Estimates for ideal, clean interfaces

* inverse perovskite K<sub>3</sub>AuO(110) on top of stannite-type Cu<sub>2</sub>CdGeTe<sub>4</sub>(110): ML-predicted r²SCAN+rVV10 W<sub>sep</sub> 0.77 J m⁻²
* CrB-type TaB(001) on top of hexagonal BaAgSb(0001): ML-predicted r²SCAN+rVV10 (remark: this method failed a lab check: work of separation) W<sub>sep</sub> 0.89 J m⁻²
* orthorhombic RuSb<sub>2</sub>(101) on top of orthorhombic BaBr<sub>2</sub>(100): ML-predicted r²SCAN+rVV10 W<sub>sep</sub> 0.56 J m⁻²
* face-centered cubic Pd(111) on top of rhombohedral Fe<sub>2</sub>O<sub>3</sub>(01-12): ML-predicted r²SCAN+rVV10 (remark: this method failed a lab check: work of separation) W<sub>sep</sub> 1.8 J m⁻²